| Compound | Theory | Interface dipole [eV] |
|---|---|---|
| IrO2(110) deposited on AlSb(110) | ML-r²SCAN+rVV10 | 1.4 |
| R-3m PdCoO2(0001) on P-3m1 MgBe2N2(0001) | ML-r²SCAN+rVV10 | 1.4 |
| rhombohedral LaAlO3(10-14) deposited on SrCN2(01-12) | ML-r²SCAN+rVV10 | 1.4 |
| HoTl(110) deposited on CdTe(110) | ML-r²SCAN+rVV10 | -0.3 |
| ZrSi2(010) deposited on GeSe(100) | ML-r²SCAN+rVV10 | -0.5 |
| Fd-3m TiW(111) [bcc (111)] on Fm-3m Rb2SnCl6(111) | ML-r²SCAN+rVV10 | -0.5 |
| hexagonal MoS2(0001) deposited on MgAl2O4(100) | ML-r²SCAN+rVV10 | -0.3 |
| hexagonal MoTe2(0001) deposited on Ag3PSe4(110) | ML-r²SCAN+rVV10 | -0.4 |
| NdN(100) deposited on Ag2BaS2(10-11) | ML-r²SCAN+rVV10 | -0.4 |
| ZrIr3(110) deposited on La2Hf2O7(110) | ML-r²SCAN+rVV10 | 1.3 |
| Pm-3m RuAl(110) on P63/m Ba4Ta2O9(0001) | ML-r²SCAN+rVV10 | 2.7 |
| BeO(10-10) deposited on CuAlSe2(110) | ML-r²SCAN+rVV10 | -1.1 |
| Bi(0001) deposited on Gd3NbO7(100), fit 2 | ML-r²SCAN+rVV10 | 1.6 |
| XeF2(101) deposited on As2Te3(100) | ML-r²SCAN+rVV10 | 0.7 |
| Sr3V2O8(0001) deposited on BeO(10-10) | ML-r²SCAN+rVV10 | -2.7 |
| Fd-3m La2Zr2O7(110) on P21/c ZnAs2(100) | ML-r²SCAN+rVV10 | -1.2 |
| CoSi2(111) deposited on TeO2(101) | ML-r²SCAN+rVV10 | 0.7 |
| Pa-3 RuSe2(100) on Fm-3m SrSe(100) | ML-r²SCAN+rVV10 | 1.1 |
| I-42d CuPN2(100) on Fm-3m CoO(100) | ML-r²SCAN+rVV10 | 1.4 |
| Cmcm ScGe2(010) on R-3m Sb2Te3(0001) | ML-r²SCAN+rVV10 | -0.8 |
| CrSb(10-10) deposited on Ba2ZrO4(001) | ML-r²SCAN+rVV10 | 2.0 |
| Fm-3m Ni(111) on Fd-3m Si(100), fit 2 | ML-r²SCAN+rVV10 | 0.1 |
| Mg2NF(001) deposited on cubic C(111) | ML-r²SCAN+rVV10 | -2.6 |
| Pnma SnSe(100) on P4bm Ba2TiSi2O8(110), fit 2 | ML-r²SCAN+rVV10 | 0.9 |